According to ML-hybrid DFT (HSE06), the (10-10) surface of HgAs2O6 (P-31m) (from the bulk band edges) has a valence band maximum below the vacuum level of 9.33 eV.

According to ML-r2SCAN with HSE06 band edges, Er5Si3 on Si(110) (remark: this method failed a lab check; 4f levels left out) has an n-type Schottky barrier height of 0.36 eV.

According to ML-DFT (r2SCAN), Ta3N (Pnma) has a shear modulus of 112 GPa.

According to ML-r2SCAN+rVV10 with HSE06 band edges, F-43m CdS(110) on I-42d CuGaS2(101), fit 2 has an E_v(CdS) - E_v(CuGaS2) of -0.90 eV.

According to ML-DFT (r2SCAN), Co12B4As3 (P42/mmc) has an incompressibility of 200 GPa.

At the ML-DFT (r2SCAN) level, GaInRh (Pnma) shows a predicted bandgap energy of 0.00 eV.

At the ML-r2SCAN+rVV10 with HSE06 band edges level, a HfTe2 contact to monolayer SnS (remark: this method failed a lab check) shows an n-type Schottky barrier height of 1.73 eV.

At the ML model of the study of a defect (r2SCAN, against HSE06's band edges, with one trapped carrier's self-interaction removed) level, hydrogen at an interstitial site (H_i) in Mg2GeO4 (Pnma) (remark: further charges may be stable) shows a formation energy of the defect with the Fermi level at mid-gap, under growth conditions that favour it of 0.65 eV.

At the ML-DFT (r2SCAN) level, Ir5Mn (C2/m) shows a shear modulus of 192 GPa.

According to ML-r2SCAN+rVV10 with HSE06 band edges, the La2SiO5(−101)/Nb(110) interface has an n-type Schottky barrier height of 1.94 eV.

At the ML-r2SCAN+rVV10 level, InNaRb2KTeCl9 (P-1) shows a ΔE_f of -1.68 eV per atom.

According to ML-DFT (r2SCAN), a film of La on SiO2 (remark: a learned potential made the glass) has a rigid work of separation of 3.04 J m⁻².

At the ML-r2SCAN with HSE06 band edges level, an yttrium-on-rhenium substitution (Y_Re) in ReScMgN4 (Pnma) (in the growth that favours it most) (remark: further charges may be stable) shows a ΔH_f (E_F = E_VBM + E_g/2) of 4.60 eV.

At the ML-DFT (r2SCAN) level, a neutral barium vacancy (V_Ba) in Nb4SrBa3B4Br40 (Cm) (Ba-rich) shows a defect formation enthalpy ΔH_f of 9.07 eV.

At the ML-r2SCAN+rVV10 level, Pnma CaMnO3(100) on F-43m LiAlSi(110) (remark: this method failed a lab check) shows an interface separation energy of 3.06 J m⁻².

At the ML-DFT (r2SCAN) level, amorphous Si37Mg27La24Al12 oxide (remark: a learned potential made the glass) shows a formation energy of -3.19 eV per atom.